Values estimated by a neural network for known or invented materials (not calculations)

Calculations on tetragonal Ca₆NbSc (P4/mmm) with ML-r2SCAN yield a permittivity at 633 nm (ε1) of -8.2.